# Output of a DFT surrogate

Calculations on GeCoFeS3 (P21/m) with ML-r2SCAN+rVV10 yield a plasma energy ħω_p of 1.06 eV.
With ML-r2SCAN, we obtain for the AuCo2NiPt2V2 (20-21) surface (P-6m2) a DFT-r2SCAN H2O adsorption energy of -0.84 eV.
With ML-r2SCAN+rVV10, we obtain for LiTe2Tl3 (C2/m) a modulus of rigidity of 6.7 GPa.
With ML-r2SCAN+rVV10, we obtain for Au(111) on MoSi-ended Mo3Si(001) (A15 structure) (remark: this method failed a lab check) a work of separation W_sep of 2.98 J m⁻².